Estimated by a model fitted to DFT

Calculations on the Cu-O pair (Cu_{Si}–O_{i}) in 4H-carborundum (P63mc) with estimated HSE06 yield a binding energy E_b (Cu_{Si}[2−] + O_{i}[0] → (Cu_{Si}–O_{i})[2−], > 0 is attractive) of 0.63 eV.
Calculations on the Cd-F pair (Cd_{Ga}–F_{P}) in zinc-blende gallium monophosphide (F-43m) with ML-estimated HSE06 yield a binding energy E_b (E_F at the VBM, > 0 is attractive) of 1.48 eV.
With ML-estimated r2SCAN, we obtain for O-vacancy-assisted migration of O-site C in beryllium monoxide (P63mc) (wurtzite, neutral) a migration barrier of 3.03 eV.
Calculations on the C-Mo pair (C_{In}–Mo_{In}) in bixbyite diindium trioxide with ML-estimated HSE06 yield a binding energy E_b (neutral pair from neutral constituents, > 0 is attractive) of 0.74 eV.
With ML-predicted HSE06, we obtain for As on Sn's site next to Zn on Sn's site in rutile SnO2 (P42/mnm) a binding energy E_b (neutral pair from neutral constituents, > 0 is attractive) of 2.79 eV.
With estimated HSE06, we obtain for the Ag-Li pair (Ag_{Ga}–Li_{i}) in zinc-blende gallium monoarsenide a binding energy E_b (neutral pair from neutral constituents, > 0 is attractive) of 1.65 eV.
With ML-HSE06, we obtain for the Ag-Pd pair (Ag_{Si}–Pd_{Si}) in diamond cubic elemental silicon (Fd-3m) a binding energy E_b (E_F at the VBM, > 0 is attractive) of 1.34 eV.
With ML-predicted HSE06, we obtain for the C-Ga pair (C_{Zn}–Ga_{S}) in cubic zinc monosulfide a binding energy E_b (C_{Zn}[0] + Ga_{S}[1−] → (C_{Zn}–Ga_{S})[1−], > 0 is attractive) of 1.66 eV.